LaCu₂/Si(111) interface | ML-r2SCAN | interface energy -0.52 J/m²